Approximate values from a learned model (not first-principles results):

monoclinic Hg₄Ba₃P₂ (space group No. 12) | ML-HSE06 | predicted band gap E_g 0.00 eV
rhombohedral PtS₂(101̄1) slab (space group No. 166) | ML-r2SCAN+rVV10 | valence band maximum below the vacuum level 5.93 eV
amorphous Ta₀.₅Ge₀.₅O₂.₂₅ | ML-r2SCAN with HSE06's shift (remark: a learned potential made the glass; this method failed a lab check) | predicted E_Tauc 4.99 eV
orthorhombic Sm₂SiS₄Se (space group No. 57) | ML-r²SCAN | compression modulus 71 GPa
monoclinic GaInCu₂Te₂Se₂ (space group No. 5), Th_Se center | ML-r2SCAN+rVV10 with HSE06 band edges (remark: further charges may be stable) | acceptor level (0/-) above E_v 0.75 eV
triclinic H₃₀C₂₈BrN₄ClO₂ (space group No. 2) | ML-HSE06 | predicted band gap E_g 3.53 eV
Sr3Ga (space group Cmcm) | ML-r2SCAN+rVV10 | plasma energy ħω_p 1.89 eV
amorphous zirconium yttrium oxynitride (Zr₀.₅₄Y₀.₄₆O₁.₁₁₈N₀.₄₃₅) | ML-r2SCAN+rVV10 (remark: a learned potential made the glass) | Young's modulus (Y) 126 GPa
orthorhombic Ni₅Y₂B₄(001) slab (space group No. 69) | ML-r²SCAN | work function φ 3.19 eV
a-Al₂O₃ with a crystalline HfMg overlayer | ML-r²SCAN (remark: a learned potential made the glass; this method failed a lab check) | effective work function (EWF) 3.50 eV
tetragonal InHg₂CuSe₄ (space group No. 121) | ML-r2SCAN+rVV10 | predicted band gap E_g 0.00 eV
cubic BeS(110) on a rock-salt NiO(100) substrate | ML-r2SCAN+rVV10 (remark: this method failed a lab check) | work of interfacial separation 0.67 J/m^2